Output of a DFT surrogate (not first-principles results).

Formula, Functional, Remark, W_sep [J/m²]
"Fm-3m TiN(100) on Pm-3m TbZn(100), fit 3", ML-r²SCAN+rVV10, this method failed a lab check, 2.01
KCl (110) deposited on SiO2 (100) [P43212], ML-r²SCAN+rVV10, this method failed a lab check, 1.34